InxAl1−xAs (x = 0.5625)/InP heterojunction on a (001) In0.5Al0.5As substrate by ML-HSE06+SOC (remark: this method failed a lab check) -> electron barrier from the first layer into the second -0.14 eV
LiTaF6 [R-3], W on Ta's site by ML-r2SCAN with HSE06 band edges (remark: further charges may be stable) -> transition level above valence band (0/-1) 7.01 eV
glassy Al37Te63 (at.%) by ML-r2SCAN (remark: a learned potential made the glass) -> static dielectric constant 12.6
Ti3Sc16Hf21Ge40 [C2/m] by ML-r2SCAN -> bulk modulus 116 GPa
ZnRb6S4 (021) [Pmmn] by ML-r2SCAN -> surface energy 0.25 J/m²
PbNi3Cd3MnO8 [Pc] by ML-r2SCAN+U -> predicted band gap 0.60 eV
Mg3O9S2 [P21/m] by ML-DD-r2SCANH with spin-orbit coupling -> predicted band gap 10.00 eV
glassy (Al2O3)0.35(Sc2O3)0.317(SiO2)0.333 by ML-r2SCAN (remark: a learned potential made the glass) -> formation energy -3.29 eV/atom
TiRh3/6H-SiC(0001) by ML-r2SCAN with HSE06 band edges (remark: this method failed a lab check) -> electron barrier 1.32 eV
V8ZnMg3O16 [C2], fluorine dopant on an oxygen site, growth conditions giving the lowest defect formation energy by ML-r2SCAN with HSE06 band edges (remark: further charges may be stable) -> formation energy with Fermi level in mid gap 0.35 eV
FePtLi2 [F-43m] by ML-r2SCAN -> predicted band gap 0.00 eV
AgPd6Zn [P4/mmm] by ML-r2SCAN -> bulk modulus 167 GPa